ML-hybrid DFT (HSE06) gives orthorhombic SrAg2S2 (Fddd, no. 70) an estimated Eg^dir of 2.11 eV.